Estimated by a model fitted to DFT

[estimated HSE06] zinc-blende GaP in F4̄3m, #216, Oᵢ-Cd_Ga pair: binding energy (positive if they attract) (between neutral defects) = -0.04 eV
[surrogate HSE06] N₂OSi₂ in Cmc2₁, #36, In_Si-B_Si pair (remark: shallow levels aren't counted): transition level above valence band (0/-1) = 1.24 eV
[ML-estimated HSE06] wurtzite AlN, C_N-As_N pair: binding energy (positive if they attract) (As_N(0) + C_N(-1) → As_N–C_N(-1)) = 0.11 eV
[surrogate HSE06] zinc-blende GaAs in F-43m, Se on As's site next to Si on As's site: binding energy (positive if they attract) (Fermi level at the conduction band's bottom) = 0.28 eV